Surrogate-model predictions

Calculations on P6/mmm YCo5(0001) on I4/mmm Pa(110) with surrogate r2SCAN+rVV10 yield a work per unit area to separate the interface into two free surfaces of 5.01 J/m2.

Calculations on Ag(110) [Fm$\bar{3}$m] on top of AgLaOS(001) [P4/nmm] with surrogate r2SCAN+rVV10 (remark: this method failed a lab check: work of separation) yield a work per unit area to separate the interface into two free surfaces of 1.67 J/m2.

Calculations on P63/mmc InGaO3(0001) on I4/mmm Ca4Bi2O(001) with surrogate r2SCAN+rVV10 yield a work per unit area to separate the interface into two free surfaces of 0.97 J/m2.

Calculations on Cmcm Hf3AlN(021) on I41/amd Sn(101) with surrogate r2SCAN+rVV10 yield a work per unit area to separate the interface into two free surfaces of 2.62 J/m2.

Calculations on TaTe$_4$(110) [P4/mcc] on top of HfSi(001) [Pnma] with surrogate r2SCAN+rVV10 yield a work per unit area to separate the interface into two free surfaces of 1.11 J/m2.

With surrogate r2SCAN+rVV10, we obtain for In$_2$S$_3$(001) [I4$_1$/amd] on top of KLaO$_2$(10$\bar{1}$4) [R$\bar{3}$m] a work per unit area to separate the interface into two free surfaces of 0.93 J/m2.

Calculations on NbB$_2$(10$\bar{1}$1) [P6/mmm] on top of MoP$_2$(010) [Cmc2$_1$] with surrogate r2SCAN+rVV10 yield a work per unit area to separate the interface into two free surfaces of 1.64 J/m2.

With surrogate r2SCAN+rVV10, we obtain for Pnma Pt2Ge3(100) on P63/mmc Zn(10-10) a work per unit area to separate the interface into two free surfaces of 2.21 J/m2.